Estimated by a model fitted to DFT

Compound & Space group & Case & Functional & Result \\
\hline
quartz (SiO2) & P3221 & complex of an extra, interstitial N atom and a Na_i interstitial & ML-estimated HSE06 & binding energy, neutral complex from neutral partners 5.21 eV \\
wurtzite GaN & P63mc & Lu on Ga's site next to Y on Ga's site & surrogate HSE06 & binding energy (positive if they attract) (Fermi level at mid-gap) -0.07 eV \\
4H-silicon carbide & No. 186 & Be incorporated on the Si sublattice adjacent to the vanadium interstitial & ML-HSE06 & E$_{bind}$ for Be$_\text{Si}^{1-}$ + vanadium$_\text{i}^{2+}$ ⇌ (Be$_\text{Si}$-vanadium$_\text{i}$)$^{1+}$ (positive means attraction) 3.71 eV \\
C & Fd-3m & hydrogen migration by the vacancy mechanism, diamond-cubic, on C's site, paired with a vacancy of C, charge -1 & ML-predicted r2SCAN & migration enthalpy 4.42 eV \\